Q: What does ML-r2SCAN give for rhombohedral ScAg4As2 in R-3m?
A: The shear modulus G is 18 GPa.

Q: What does an ML model of a dielectric-dependent hybrid + spin-orbit coupling give for the CaHfO3/NaSbO3 heterojunction, pseudomorphic on SrTiO3(001) (remark: this method failed a lab check)?
A: The VBO (CaHfO3 relative to NaSbO3) is 0.5 eV.

Q: What does ML-r²SCAN+rVV10 give for a neutral S vacancy in Ge4Se3S in P-1 (S-rich)?
A: The formation energy E_f is 2.5 eV.

Q: What does ML-r2SCAN give for monoclinic Y2Cs2Se3S in Cm?
A: The ε(0) is 13.

Q: What does ML-r2SCAN give for a dilute Ru solute in bcc magnesium metal?
A: The dissolution energy from the elemental solute is 0.1 eV.

Task: estimate the ML-r²SCAN with hybrid band edges result for a Lu0.7Ti0.3O1.65 gate dielectric on GaN (remark: a learned potential made the glass; this method failed a lab check).
Answer: conduction-band offset ΔE_c (Lu0.7Ti0.3O1.65 relative to GaN) 1.3 eV

Task: estimate the ML-r²SCAN+rVV10 result for amorphous Si71B16La13 oxynitride with 13% N (remark: a learned potential made the glass).
Answer: mass density 2.9 g/cc

Q: What does ML-r²SCAN+rVV10 give for I-42d AgAlTe2(101) on Fm-3m ZrO2(111) (remark: this method failed a lab check)?
A: The work per unit area to separate the interface into two free surfaces is 0.6 J/m^2.

Task: estimate the ML-r²SCAN+rVV10 with HSE06 band edges result for CaO(100) on a rhombohedral MoS2(0001) substrate.
Answer: VBO (CaO relative to MoS2) 0.0 eV

Task: estimate the ML-r²SCAN+rVV10 result for amorphous Ga81Sb19 oxide (remark: a learned potential made the glass).
Answer: mass density 5.5 g/cc

Q: What does ML-r2SCAN give for SbScP2S6 in Fdd2?
A: The ε(0) is 13.

Task: estimate the ML-DD-RSH-CAM result for antisite P on the Ag sublattice (PAg) in cubic Ag3Sn5P6 in I-43m (remark: further charges may be stable).
Answer: charge-state transition level (+/0) referenced to the VBM 0.4 eV